| crystal | space group | case | method | remark | result |
|---|---|---|---|---|---|
| Pd2B on Ge(111) | - | - | ML-r2SCAN with HSE06 band edges | this method failed a lab check | Schottky barrier Φn 0.6 eV |
| stack with a mixed oxide of zirconium (75%) and tungsten (25%) between amorphous SiO2 and amorphous HfO2 | - | - | ML-r²SCAN | a learned potential made the glass; this method failed a lab check; the HfO2 is largely crystalline | Vt shift -0.12 V |
| amorphous Si92Ba5B3 oxynitride with 57% N | - | - | ML-r2SCAN with HSE06's shift | a learned potential made the glass; this method failed a lab check | estimated Tauc gap 4.9 eV |
| C23H24Cl2CoSr5O2P | P1 | - | ML-r2SCAN+rVV10 | - | estimated VBM–CBM gap 2.7 eV |
| SrTl2O4 | Pnma | missing oxygen atom (v_O) | an ML model of the study of a defect (r2SCAN, against HSE06's band edges) | further charges may be stable | defect formation energy at mid-gap under the most favorable growth conditions -0.6 eV |
| MgBe8Cu23Te32 | P-42m | - | ML-r2SCAN+rVV10 | - | ΔHf -0.2 eV/atom |
| cadmium telluride (001) with a nickel arsenide overlayer | - | - | ML-r²SCAN | - | interfacial energy γ 0.9 J m-2 |
| ordered Mg0.25Zn0.5Cd0.25S | R3m | - | ML-r2SCANh | - | ΔHf -1.1 eV/atom |
| Zr3Au on Si(110) | - | - | ML-r2SCAN with HSE06 band edges | this method failed a lab check | Schottky barrier Φn 0.3 eV |
| Cu2NiIn8 | P4/mmm | - | ML-r²SCAN | - | incompressibility 67 GPa |
| molybdenum(110) on top of lanthanum scandate (100) (orthorhombic perovskite type) | - | - | ML-r2SCAN+rVV10 with HSE06 band edges | - | Schottky barrier Φn 1.7 eV |
| GaTm3C | Pm-3m | C–Ga antisite pair, charge: 0 | ML-r²SCAN | - | formation energy of a close antisite pair 5.4 eV |
| zinc(0001) on top of lanthanum hexaboride (111) (calcium hexaboride type) | - | - | ML-r2SCAN+rVV10 | this method failed a lab check | interface separation energy 1.1 J m-2 |
| SrCaY4Ge2C2 | P4/mmm | - | ML-r²SCAN | - | ΔHf -0.6 eV/atom |
| Si0.71Sc0.18Al0.11O1.05N0.54 glass | - | - | ML-r²SCAN | a learned potential made the glass | formation energy -2.4 eV/atom |
| TiAlLaCaO6 | F-43m | - | ML-HSE | - | static dielectric constant κ 45 |
| CrAlCl4 in bilayer form | - | - | ML-r2SCAN+rVV10 | this method failed a lab check | separation energy per unit area 0.18 J m-2 |
| cubic lead sulfide (100) covered by cubic ScPt3(100) | - | - | ML-r2SCAN+rVV10 | this method failed a lab check | work of separation per unit area 1.9 J m-2 |
| CsTbMgTe3 | Cmcm | - | ML-r2SCAN+rVV10 | - | CBM effective mass 0.6 mₑ |
| fcc copper(100) covered by tetragonal zinc tin arsenide (110) | - | - | ML-r2SCAN+rVV10 | this method failed a lab check | work of separation per unit area 1.9 J m-2 |
| C49 zirconium disilicide (010) on a trigonal tin disulfide (0001) substrate | - | - | ML-r2SCAN+rVV10 with HSE06 band edges | this method failed a lab check | Schottky barrier Φn 0.5 eV |
| SnPd2Ca | Pnma | - | ML-r²SCAN | - | plasma energy 3.8 eV |
| VMgLiO4 | R-3 | substitutional silicon on the vanadium site (Si_V) | ML-DD-RSH-CAM | further charges may be stable | E(0/1+) - E_VBM 2.0 eV |
| Cu2PbF8 | P21/c | Cu–Pb antisite pair, charge: 0 | ML-r²SCAN | - | formation energy of a close antisite pair 1.4 eV |
| I4/mmm ZrAl3(001) on Amm2 BaTiO3(100) | - | - | ML-r2SCAN+rVV10 | this method failed a lab check | work of separation per unit area 2.4 J m-2 |
| MoHfSi | Pnma | - | ML-r2SCAN+rVV10 | - | shear modulus of elasticity 115 GPa |
| 4H-SiC(0001) with a RhSn overlayer | - | - | ML-r2SCAN with HSE06 band edges | this method failed a lab check | Schottky barrier Φn 1.4 eV |
| BaMgRhGa3 | Pmma | neutral Ga vacancy, Ga-rich | ML-r²SCAN | - | E_form 1.5 eV |
| Te10Mo3Os2 | P21/c | - | ML-r²SCAN | - | incompressibility 36 GPa |
| Pt3Rh3Co2 | Pmmm | - | ML-r²SCAN | - | incompressibility 248 GPa |
| platinum diselenide monolayer on a hafnium ditelluride electrode | - | - | ML-r2SCAN+rVV10 with HSE06 band edges | this method failed a lab check | Schottky barrier Φn 0.8 eV |
| Zr3PbCaSrO9 | Pnma | - | ML-B3LYP | - | static dielectric constant κ 58 |